Surrogate-model predictions

{"compound": "HfO2", "system": "vacancy-assisted Re on Hf sites (with V_Hf), q = -3, monoclinic", "method": "ML-HSE06", "migration barrier [eV]": 3.64}